# Machine-learning estimates for real and hypothetical materials (not first-principles results)

The (101) surface of PrAlO3 (Pnma) (from the bulk band edges) was studied in ML-r²SCAN (remark: 4f levels left out), where its E_vac − E_VBM equals 6.02 eV. Within ML-HSE06, the In3Se2S (021) surface (Pnnm) (from the bulk band edges) is found to have an E_vac − E_VBM of 5.58 eV. the Bi2NdO4I (001) surface (P4/mmm) (from the bulk band edges) was studied in ML-HSE06 (remark: 4f levels left out), where its E_vac − E_VBM equals 7.14 eV. Within ML-r²SCAN, the MoBaO4 (001) surface (I4_1/a) (from the bulk band edges) is found to have an E_vac − E_VBM of 7.32 eV. Within ML-r2SCAN+U, the CrCeCsO4 (001) surface (Imma) (from the bulk band edges) is found to have an E_vac − E_VBM of 2.46 eV. the Ba2P3 (001) surface (P2_1/c) (from the bulk band edges) was studied in ML-HSE06, where its E_vac − E_VBM equals 2.82 eV. Within ML-HSE06, the ThSe2Br2 (001) surface (C2/m) (from the bulk band edges) is found to have an E_vac − E_VBM of 6.45 eV. Within ML-r²SCAN, the (001) surface of Rb7Zn2Cr7Se15S (Pnc2) (from the bulk band edges) is found to have an E_vac − E_VBM of 2.87 eV. Within ML-r2SCAN+rVV10, the CdSiS3 (110) surface (P2_1/c) (from the bulk band edges) is found to have an E_vac − E_VBM of 6.71 eV. the LiAs4O6N3 (11-20) surface (P6/mmm) (from the bulk band edges) was studied in ML-HSE06, where its E_vac − E_VBM equals 6.01 eV. the ordered Cd0.75Mg0.25Se (100) surface (P-43m) (from the bulk band edges) was studied in ML-r2SCAN+rVV10, where its E_vac − E_VBM equals 5.88 eV. Within ML-HSE06, the HfZnMgO4 (101) surface (Imma) (from the bulk band edges) is found to have an E_vac − E_VBM of 5.70 eV. Within ML-r2SCAN+rVV10, the (111) surface of Cs3GaSe3 (C2/m) (from the bulk band edges) is found to have an E_vac − E_VBM of 3.65 eV. the PdMgF5 (001) surface (C2/c) (from the bulk band edges) was studied in ML-HSE06, where its E_vac − E_VBM equals 9.52 eV. Within ML-HSE06, the W3TmBr3O9 (01-12) surface (R3m) (from the bulk band edges) (remark: 4f levels left out) is found to have an E_vac − E_VBM of 8.05 eV. the Zr5Ge3O16 (210) surface (P-4) (from the bulk band edges) was studied in ML-r²SCAN, where its E_vac − E_VBM equals 7.60 eV. the NiLuRbO3 (010) surface (Cmcm) (from the bulk band edges) was studied in ML-r2SCAN+U, where its E_vac − E_VBM equals 2.49 eV. the NaAsF6 (10-14) surface (R-3) (from the bulk band edges) was studied in ML-r²SCAN, where its E_vac − E_VBM equals 10.56 eV. Within ML-r²SCAN, the (001) surface of Mg2VN3 (C2/c) (from the bulk band edges) is found to have an E_vac − E_VBM of 4.37 eV. Within ML-r²SCAN, the ordered Ge0.5Si0.5O2 (100) surface (I-4) (from the bulk band edges) is found to have an E_vac − E_VBM of 10.24 eV. Within ML-r²SCAN, the ZrIn2SrN4 (102) surface (I-42m) (from the bulk band edges) is found to have an E_vac − E_VBM of 4.06 eV. the NaN (101) surface (Pnma) (from the bulk band edges) was studied in ML-HSE06, where its E_vac − E_VBM equals 2.49 eV. Within ML-HSE06, the (10-11) surface of CaY2Te4 (P-31m) (from the bulk band edges) is found to have an E_vac − E_VBM of 5.49 eV. Within ML-r²SCAN, the RhBi3TaLaO10 (-112) surface (P-1) (from the bulk band edges) is found to have an E_vac − E_VBM of 4.86 eV. Within ML-r²SCAN, the SnAmBa2O6 (110) surface (Fm-3m) (from the bulk band edges) is found to have an E_vac − E_VBM of 5.19 eV. Within ML-r²SCAN, the MgCuO2 (510) surface (C2/m) (from the bulk band edges) is found to have an E_vac − E_VBM of 4.57 eV. Within ML-HSE06, the FeSc2F8 (010) surface (C2/m) (from the bulk band edges) is found to have an E_vac − E_VBM of 5.91 eV. the Cd2HgMgSe4 (101) surface (I-42m) (from the bulk band edges) was studied in ML-r2SCAN+rVV10, where its E_vac − E_VBM equals 6.19 eV. Within ML-r²SCAN, the (33-1) surface of Fr5PaO5 (C2/m) (from the bulk band edges) is found to have an E_vac − E_VBM of 2.30 eV. the ScSbSe2Te2 (010) surface (P-1) (from the bulk band edges) was studied in ML-HSE06, where its E_vac − E_VBM equals 5.50 eV. Within ML-HSE06, the CaGaO4B (010) surface (Ccc2) (from the bulk band edges) is found to have an E_vac − E_VBM of 7.32 eV. The (111) surface of Mg2NiO3 (C2/m) (from the bulk band edges) was studied in ML-HSE06, where its E_vac − E_VBM equals 5.83 eV.